| crystal | symmetry | case | functional | remark | result |
|---|---|---|---|---|---|
| orthorhombic Ba3Sr3Ag4 | Amm2 | - | ML-r2SCAN meta-GGA | - | shear modulus 9.7 GPa |
| orthorhombic Nb3Ga16SnPd8Rh2 | Cmmm | - | ML-r2SCAN meta-GGA | - | plasma frequency 3.68 eV |
| glassy Ta0.62Ti0.3Si0.08Ox | - | - | ML-r²SCAN+rVV10 | a learned potential made the glass | density 6.25 g/cm³ |
| triclinic hafnium germanate | P-1 | (111)-oriented surface | ML-r2SCAN meta-GGA | - | surface energy 1.26 J/m2 |
| glassy Si-Zr-O-N (cation ratio Si:Zr = 87:13, N/(N+O) = 0.55) | - | - | ML-r2SCAN meta-GGA | a learned potential made the glass | static dielectric constant 8.3 |
| monoclinic Rb3Ga2BTe2S4 | C2/c | - | ML-r²SCAN+rVV10 | - | shear modulus 8.5 GPa |
| Al(111) on ScB2(10−11) (aluminium diboride structure) | - | - | ML-r²SCAN+rVV10 | this method failed a lab check | work of separation 2.41 J/m² |
| cubic Nb3Sn(110) on orthorhombic TlF(100) | - | - | ML-r²SCAN+rVV10 with HSE06 band edges | this method failed a lab check | electron barrier 0.65 eV |
| rhombohedral ScSiSe3 | R-3 | (0001)-oriented surface | ML-r²SCAN+rVV10 | - | surface energy 0.14 J/m2 |
| glassy Sr-Y-Sc-O-N (cation ratio Sr:Y:Sc = 43:42:15, N/(N+O) = 0.32) | - | - | ML-r2SCAN meta-GGA | a learned potential made the glass | formation energy -2.40 eV/atom |
| triclinic LiLaSiTe3Se5 | P-1 | - | ML-r²SCAN+rVV10 | - | predicted band gap 0.87 eV |
| AlN(10-10)–RhGa interface | - | - | ML-r²SCAN with HSE06 band edges | this method failed a lab check | electron barrier 2.85 eV |
| cubic GaMo4S4Se4 | F-43m | neutral vacant Ga site, μ_Ga at the Ga-rich limit | ML-r2SCAN meta-GGA | - | formation energy 2.65 eV |
| trigonal BaPbTi2O6 | P3m1 | - | ML-r2SCAN meta-GGA | - | formation energy -2.96 eV/atom |
| orthorhombic Zn5Mo3 | Cmmm | - | ML-r2SCAN meta-GGA | - | formation energy 0.06 eV/atom |
| cubic zinc aluminate | Fd-3m | native O interstitial | ML-r²SCAN with HSE06 band edges | further charges may be stable | transition level above valence band (0/-1) 4.03 eV |
| Fe impurity in Al at T = 550 K | - | - | ML-r2SCAN meta-GGA | - | free energy of segregation to grain boundaries -0.35 eV |
| SiO2/HfO2 (amorphous, dipole layer: Be oxide, cation dose: 3.6×10¹⁴/cm²) | - | - | ML-r2SCAN meta-GGA | a learned potential made the glass; this method failed a lab check; the HfO2 is largely crystalline | threshold shift 0.054 V |
| rhombohedral KHf9Sc3Co25As | R3m | - | ML-r²SCAN+rVV10 | - | bulk modulus 127 GPa |
| hexagonal Sc5Sb3 | P63/mcm | - | ML-r²SCAN+D4 | - | predicted band gap 0.00 eV |
| tetragonal Hf4TiB4 | I4/m | - | ML-DFT (PBEsol) | - | predicted band gap 0.00 eV |
| MnFe6GeO10 | P21/m | (014) surface | ML-r2SCAN meta-GGA | - | surface energy 0.97 J/m2 |
| monoclinic Sn2PdBr6 | P21/c | (001)-oriented surface, from the bulk band edges | ML-r²SCAN+rVV10 | - | ionization energy 6.43 eV |
| C10H10BrO5P | P-1 | - | ML-r²SCAN+rVV10 | - | formation energy -0.47 eV/atom |